Estimates from a network trained on simulations for materials that may not exist (not first-principles results)

We ran an ML model of a learned potential on amorphous SiO2–Sc2O3 (76.5 mol% SiO2, 23.5 mol% Sc2O3) and found that its mass density (ρ) is 2.71 g/cm^3.
When a-Ga0.8Y0.2O1.5 on single-layer MoTe2 is calculated with ML-r2SCAN with hybrid band edges (remark: a learned potential made the glass; this method failed a lab check), the CBO (insulator minus the semiconductor) is 0.30 eV.
When Sr2CrPuO6 (P-1, triclinic) (at 300 K) is calculated with ML-r2SCAN+U, the kL (no isotope scattering) is 3.7 W/m·K.
When Sr2LaHf8Ta5Pd12 (Pmc2_1, orthorhombic) is calculated with ML-r2SCAN, quasi-harmonic to first order, the αV/3 at 300 K (r2SCAN) is 8.8 ppm/°C.
We ran ML-r2SCAN+rVV10 on an isolated Ir solute atom in Bi (R-3m, rhombohedral) and found that its impurity solution energy relative to its pure element is 1.92 eV.
When Y8Nb2Ga3Ru2 (Cmcm, orthorhombic) is calculated with ML-r²SCAN, the intraband plasma frequency is 1.83 eV.
When the (01-1) surface of ZrTi3O8 (P-1) (from the bulk band edges) is calculated with ML-r²SCAN, the ionisation energy is 7.46 eV.
We ran ML-r2SCAN+rVV10 on Sc3Ge8VTe12 (Cm, monoclinic) and found that its predicted electronic band gap is 0.25 eV.